Source of all values: a machine-learned model estimating the named method's output, not calculations or measurements. Some random noise has been added.

The value we adopt for the ML-predicted HSE06 incremental interstitial binding energy of an extra Ag atom between lattice sites bound to the vacancy-dopant cluster Si3V in germanium (remark: all defects neutral) is 4.15 eV.
The entry for the first-neighbour pair formed by the F_S substitutional defect and one Ag atom in an interstitial position in zinc-blende ZnS records the ML-predicted HSE06 defect-pair binding energy (all species neutral, positive for attraction) as 1.2 eV.
Next is Sn(100) deposited over B at 7.6 atoms per nm² on B-ended ScB2(11-21) (aluminium diboride structure) (remark: this method has passed no lab check, and failed one on pairs that react), where ML-predicted r2SCAN+rVV10 puts the impurity-modified work of separation at 1.2 J/m2.
Modelling the PdSn4/Si(110) heterointerface hosting one As atom in place of a host Si atom (remark: an idealized interface) with ML-predicted r2SCAN, one finds that the best-site segregation energy is about -1.1 eV.
The ML-predicted r2SCAN relaxed work of separation (impurity left on the energetically preferred surface) for OsO2(101) (rutile structure) coated with Rh(111), with Cl at a coverage of 1/2 ML at the boundary (remark: not checked against measurements) is 0.67 J/m2.
Property: interface segregation energy (referenced to the dopant inside the semiconductor, negative if the best interface site attracts it); system: Mg on a host lattice site sitting between the amorphous Al2Mg2O5 film and the Si(001) surface (remark: an idealized interface; a learned potential made the glass); ML-predicted r2SCAN value: -1.5 eV.
The predicted interfacial work of separation for the CoAl(110)-on-ZrO2(-111) (baddeleyite structure) interface carrying 13.5 atoms of F per square nanometre (remark: this method failed a lab check: a work of adhesion's change between two substrates), using ML-predicted r2SCAN+rVV10, is about 0.73 J/m².
For the total binding energy for a cluster of two Te and one S substituted next to a vacancy in silicon (remark: all defects neutral), the ML-predicted HSE06 value is about 8.5 eV.
At the ML-predicted r2SCAN level, the relaxed separation work for Mo(110) deposited over N at 0.20 monolayer coverage on rutile-type SiO2(100) (remark: not checked against measurements) is 0.83 J/m2.
In the case of Ag(111) on Ti5Si3(10-10) (Mn5Si3 structure) with 4.6 C atoms per square nanometre trapped beneath the film (remark: not checked against measurements), the relaxed work of separation from ML-predicted r2SCAN is about 1.4 J/m2.
Result for the P_Si substitutional defect with Na at an interstitial site as its nearest neighbour in silicon, ML-predicted HSE06 level, binding energy (drop in energy from two distant neutral defects to one neutral pair): 0.7 eV.
Method: ML-predicted r2SCAN; property: interface segregation energy (lowest-energy interface site minus semiconductor bulk site); structure: a substitutional In atom sitting between the amorphous Si0.9Ge0.1O2 film and the Si(001) surface (remark: an idealized interface; a learned potential made the glass); value: -0.9 eV.
